Estimates for ideal, clean interfaces

We ran ML-r2SCAN+rVV10 on a HgF2(110)/CoF2(110) stack and found that its work of separation is 0.8 J/m².